A fitted model's guesses for known or invented materials (not calculations)

compound  theory  unrelaxed work of separation [J/m²]
monolayer ZrSe2 supported on W(110)  ML-r2SCAN+rVV10  1.8